These calculated values have been blurred a little, so none is exact

| Formula | System | Theory | Result |
|---|---|---|---|
| theta-Al2O3 | F at a site normally held by O in the first coordination shell of the Al vacancy | approximate HSE06 | binding energy associated with F_O(+1) + v_Al(0) → F_O–v_Al(+1) 0.57 eV |
| polar orthorhombic HfO2 | Au atom at an interstitial site in charge state +3 | approximate r2SCAN | long-range migration barrier (along [0 0 1]) 2.14 eV |
| wurtzite GaN | B atom occupying a Ga site next to Zn substituting for Ga | approximate HSE06 | binding energy (positive if they attract) (B_Ga(0) + Zn_Ga(-1) → B_Ga–Zn_Ga(-1)) -0.18 eV |